Surrogate-model predictions

monoclinic HfO₂ (space group P2₁/c), (In_Hf–Niᵢ) defect complex
functional: ML-predicted HSE06 hybrid DFT
remark: shallow levels aren't counted
transition level above valence band (0/-1): 3.54 eV

α-CaF₂, (Li_Ca–Zn_Ca) defect complex
functional: estimated HSE06 hybrid DFT
remark: shallow levels aren't counted
transition level above valence band (+1/0): 1.18 eV

rutile GeO₂, (Al_Ge–Ca_Ge) defect complex
functional: ML-estimated HSE06 hybrid DFT
remark: shallow levels aren't counted
transition level above valence band (0/-1): 0.79 eV

diamond-cubic Ge (space group Fd-3m), W on Ge's site next to interstitial Co
functional: estimated HSE06 hybrid DFT
remark: shallow levels aren't counted
transition level above valence band (+2/+1): 0.09 eV

low quartz (SiO₂), (Y_Si–Zr_Si) defect complex
functional: surrogate HSE06 hybrid DFT
remark: shallow levels aren't counted
transition level above valence band (0/-1): 2.43 eV

wurtzite GaN (space group P63mc), Cl on N's site next to interstitial Li
functional: estimated HSE06 hybrid DFT
remark: shallow levels aren't counted
transition level above valence band (+3/+1): 2.51 eV

GaAs, (Nb_Ga–Nᵢ) defect complex
functional: ML-estimated HSE06 hybrid DFT
remark: shallow levels aren't counted
transition level above valence band (+1/0): 0.85 eV

ZnO, (F_O–Cuᵢ) defect complex
functional: estimated HSE06 hybrid DFT
remark: shallow levels aren't counted
transition level above valence band (+3/+2): 0.36 eV

4H-SiC, (F_Si–Sc_Si) defect complex
functional: ML-estimated HSE06 hybrid DFT
remark: shallow levels aren't counted
transition level above valence band (0/-1): 2.16 eV

2H-MoS₂, (Mg_Mo–Ti_Mo) defect complex
functional: estimated HSE06 hybrid DFT
remark: shallow levels aren't counted
transition level above valence band (-2/-3): 1.19 eV

diamond cubic Si (space group Fd-3m), Ag on Si's site next to a vacancy of Si
functional: ML-HSE06 hybrid DFT
remark: shallow levels aren't counted
transition level above valence band (+1/0): 0.14 eV

HfZrO4 (space group Pc), Ca on Hf's site next to Lu on Zr's site, an ordered alloy
functional: ML-estimated HSE06 hybrid DFT
remark: shallow levels aren't counted
transition level above valence band (-1/-3): 1.42 eV

cubic Y₂O₃, (N_O–Se_O) defect complex
functional: estimated HSE06 hybrid DFT
remark: shallow levels aren't counted
transition level above valence band (+2/+1): 1.88 eV

cubic CeO₂, (Al_Ce–In_Ce) defect complex
functional: ML-estimated HSE06 hybrid DFT
remark: shallow levels aren't counted
transition level above valence band (+2/+1): 0.47 eV

AlAs, (V_As–Fᵢ) defect complex
functional: ML-HSE06 hybrid DFT
remark: shallow levels aren't counted
transition level above valence band (+2/0): 0.67 eV

AlN, (Cl_N–Mn_Al) defect complex
functional: ML-predicted HSE06 hybrid DFT
remark: shallow levels aren't counted
transition level above valence band (+1/0): 4.99 eV